Estimates for ideal, clean interfaces

C2/c Cu6Sn5(100) on P4/mbm Hf3Si2(110) was studied in ML-r2SCAN+rVV10, where its ideal work of separation equals 3.42 J/m^2.
Within ML-r2SCAN+rVV10, Be(0001) on ZrN(110) (rock salt structure) (remark: this method has passed no lab check, and failed one on pairs that react) is found to have an ideal work of separation of 2.73 J/m^2.
Within ML-r2SCAN+rVV10, a film of Au(111) [Fm-3m] on Sc2C(0001) [P-3m1] is found to have an ideal work of separation of 3.47 J/m^2.
Within ML-r2SCAN+rVV10, Pnma Fe3C(010) on P63/mmc Ti2AlN(0001) is found to have an ideal work of separation of 4.92 J/m^2.
Within ML-r2SCAN+rVV10, a film of Zr5Al3C(10-10) [P6_3/mcm] on TlCl(100) [Pm-3m] (remark: this method failed a lab check: work of separation) is found to have an ideal work of separation of 0.64 J/m^2.
Within ML-r2SCAN+rVV10, a film of HfN(100) [Fm-3m] on Ni3C(11-23) [R-3c] is found to have an ideal work of separation of 3.22 J/m^2.
Within ML-r2SCAN+rVV10, a film of V2AlC(0001) [P6_3/mmc] on CuInSe2(101) [I-42d] (remark: this method failed a lab check: work of separation) is found to have an ideal work of separation of 2.88 J/m^2.
Pnma TiSi(210) on I41/a HfGeO4(001) was studied in ML-r2SCAN+rVV10 (remark: this method failed a lab check: work of separation), where its ideal work of separation equals 1.41 J/m^2.
Within ML-r2SCAN+rVV10, Fm-3m Ca(100) on R-3 La4Ti3O12(10-14) (remark: this method failed a lab check: work of separation) is found to have an ideal work of separation of 1.38 J/m^2.
a film of BeSe(111)A [F-43m] on InSiTe3(0001) [P-31m] was studied in ML-r2SCAN+rVV10, where its ideal work of separation equals 0.37 J/m^2.
a film of Sm(0001) [P6_3/mmc] on Sb2Te2Se(0001) [R-3m] was studied in ML-r2SCAN+rVV10 (remark: this method failed a lab check: work of separation), where its ideal work of separation equals 1.68 J/m^2.
Within ML-r2SCAN+rVV10, a film of Mg2Ge(111) [Fm-3m] on ZrMo2O8(20-1) [C2/c] is found to have an ideal work of separation of 1.16 J/m^2.
Within ML-r2SCAN+rVV10, a film of Nb5Te4(110) [I4/m] on AlGaN2(100) [Pmc2_1] [wurtzite (11-20)] (remark: this method failed a lab check: work of separation) is found to have an ideal work of separation of 0.89 J/m^2.
Within ML-r2SCAN+rVV10, F-43m BP(111)A on P-3m1 ZrSe2(0001) is found to have an ideal work of separation of 0.64 J/m^2.
Within ML-r2SCAN+rVV10, a film of Al2O3(01-12) [R-3c] on TiO2(101) [I4_1/amd] is found to have an ideal work of separation of 1.16 J/m^2.
a film of Cd(10-11) [P6_3/mmc] on MoSi2(001) [I4/mmm] was studied in ML-r2SCAN+rVV10, where its ideal work of separation equals 1.53 J/m^2.